Formula  Space group  Functional  Result
K3Ca2ZnAs3S9  C2/c  ML-DFT-r2SCAN  r2SCAN-calculated ε_inf 4.47
ZnPtF6  R-3  ML-DFT-r2SCAN  high-frequency dielectric constant ε_∞ 2.97
NiCoNb4O12  I2_12_12_1  ML-HSE06, on the structure from r2SCAN+U  high-frequency dielectric constant ε_∞ 5.03
Ta2Ag7As7Au14S29  C2/m  ML-DFT-HSE06  high-frequency dielectric constant ε_∞ 7.27
Er2(CN2)NBr  Cmmm  ML-DFT-r2SCAN  r2SCAN-calculated ε_inf 4.79
Ca2W3O8  Cm  ML-DFT-HSE06  high-frequency dielectric constant ε_∞ 5.03
Sr2Cr2Ge2O11  C2/c  ML-DFT-HSE06  high-frequency dielectric constant ε_∞ 4.25
MgBeS2  P4_12_12  ML-r2SCAN and r2SCAN+rVV10  high-frequency dielectric constant ε_∞ 4.22
Sb2OSe2  R3m  ML-r2SCAN and r2SCAN+rVV10  high-frequency dielectric constant ε_∞ 15.7
K2SiS4  P-1  ML-r2SCAN and r2SCAN+rVV10  high-frequency dielectric constant ε_∞ 3.58
Li3InH6  R3m  ML-DFT-HSE06  high-frequency dielectric constant ε_∞ 3.77
PaCoGe  P-6  ML-HSE06, on the structure from r2SCANh  optical dielectric constant ε_∞ calculated with HSE06 23.5
Ba3AsN  P2_1  ML-r2SCAN and r2SCAN+rVV10  high-frequency dielectric constant ε_∞ 8.1
Cs(H3PO4)(HSO4)  P2_1  ML-DFT-HSE06  high-frequency dielectric constant ε_∞ 2.21
Mg2Cr3VS8  R-3m  ML-DFT-HSE06  high-frequency dielectric constant ε_∞ 6.40
NaSr2O(PO4)  I4/mcm  ML-DFT-HSE06  high-frequency dielectric constant ε_∞ 2.80